crystal & space group & functional & formation energy [eV per atom] \\
\hline
Ga5Ge2Bi & C2/m & ML-r2SCAN meta-GGA & 0.09 \\
monoclinic TiAu4Zn & C2/m, no. 12 & ML-r2SCAN meta-GGA & -0.33 \\
cubic NbCoPdGa & F-43m, no. 216 & ML-r2SCAN meta-GGA & -0.32 \\
TaV5Mo4 & P4/mmm & ML-r2SCAN meta-GGA & -0.10 \\
monoclinic Sc6VFeIr6Pt & Pm, no. 6 & ML-r2SCAN meta-GGA & -0.92 \\
monoclinic Pb2InWO6 & P2_1/c, no. 14 & ML-r2SCAN+U & -1.77 \\
rhombohedral LiY2Ir16 & R3m, no. 160 & ML-r2SCAN+rVV10 & -0.28 \\
monoclinic KInSiSe2S & C2/m, no. 12 & ML-r2SCAN meta-GGA & -0.86 \\
Ti2Pt3Ga & P2/m & ML-r2SCAN meta-GGA & -0.90 \\
cubic HfCo4Pd & F-43m, no. 216 & ML-r2SCAN meta-GGA & -0.23 \\
tetragonal Sr2Sn3 & P4/mbm, no. 127 & ML-r2SCAN meta-GGA & -0.61 \\
CaCuP2 & Cmcm & ML-r2SCAN meta-GGA & -0.67 \\